ML-r²SCAN predicts that the (10-10) surface of Ba3PbHf2O9 (space group P-3m1) (from the bulk band edges) has an IP of 6.00 eV.
ML-RPBE gives the (110) surface of CoRu4 (space group I4/m) an E_ads(H) from RPBE of -0.47 eV.
an ML model of a dielectric-dependent hybrid+SOC predicts that the junction between β-Al1.25In0.25Ga0.5O3 and β-Al0.5Ga1.5O3 grown on β-In2O3(001) (remark: this method failed a lab check) has a valence-band offset (β-Al1.25In0.25Ga0.5O3 minus β-Al0.5Ga1.5O3) of -0.22 eV.
ML-r2SCAN+rVV10 with HSE06 band edges predicts that a film of cubic C (110) on hexagonal CdS (10-10) has a valence-band offset (C minus CdS) of -0.01 eV.
ML-HSE06+SOC gives the junction between In0.75Al0.25As and AlSb grown on InP(110) (remark: this method failed a lab check) a conduction-band offset (AlSb minus In0.75Al0.25As) of 0.53 eV.
ML-r2SCAN+rVV10 gives In (101) on top of monazite-structured LaPO4 (001) (remark: this method failed a lab check) an interfacial cleavage energy of 0.45 J m-2.
ML-HSE06+SOC predicts that the junction between Cd0.6875Mg0.3125Se and Hg0.0625Cd0.9375Se grown on InP(001) (remark: this method failed a lab check) has a valence-band offset (Cd0.6875Mg0.3125Se minus Hg0.0625Cd0.9375Se) of -0.29 eV.
ML-r²SCAN gives a (010) slab of Be3(AsO4)2 (space group P2_1/c, monoclinic) a surface energy γ of 0.68 J m-2.
ML-GGA-PBEsol gives a (110) slab of Sc2CuCo (space group Fm-3m, cubic) a WF of 3.73 eV.
ML-r2SCAN+rVV10 with HSE06 band edges predicts that a film of BiF3 (101) on BaWO4 (101) has a valence-band offset (BiF3 minus BaWO4) of -0.89 eV.
ML-r2SCAN+rVV10 with HSE06 band edges gives monolayer h-BN on RuO2(110) (remark: this method failed a lab check) a Schottky barrier height for electrons of 3.91 eV.
ML-r2SCAN+rVV10 with HSE06 band edges gives a film of InGaN2 (100) [wurtzite (11-20)] on B6As (01-12) a valence-band offset (InGaN2 minus B6As) of -0.13 eV.